Estimated by a model fitted to DFT

When a TiIr<sub>3</sub> (100)/Ca<sub>3</sub>Ti<sub>2</sub>O<sub>7</sub> (100) junction is calculated with ML-predicted r2SCAN+rVV10 (remark: this method failed a lab check: work of separation), the work per unit area to separate the interface into two free surfaces is 2.28 J m-2. When a Pt<sub>2</sub>Si<sub>3</sub> (0001)/Cs<sub>2</sub>Se<sub>3</sub> (110) junction is calculated with ML-predicted r2SCAN+rVV10 (remark: this method failed a lab check: work of separation), the work per unit area to separate the interface into two free surfaces is 0.65 J m-2. We ran ML-predicted r2SCAN+rVV10 on TiN(001) on BN(0001) (layered boron nitride structure) (remark: this method failed its lab check) and found that its reversible work per unit area to separate the interface into two free surfaces is 0.36 J m-2. When an Ir<sub>4</sub>Si<sub>5</sub> (100)/SrMg<sub>2</sub>N<sub>2</sub> (0001) junction is calculated with ML-predicted r2SCAN+rVV10 (remark: this method failed a lab check: work of separation), the work per unit area to separate the interface into two free surfaces is 2.51 J m-2.